{"compound": "Bi2HfZr4", "space_group": "I4/mcm", "system": "bismuth–zirconium anti-site defect pair, charge: 0", "method": "ML-r2SCAN meta-GGA", "E_f (close antisite pair) [eV]": 2.3}
{"compound": "BaFe2Sn2", "space_group": "P4/nmm", "system": "Sn and Fe on each other's sites, charge: 0", "method": "ML-r2SCAN meta-GGA", "E_f (close antisite pair) [eV]": 1.1}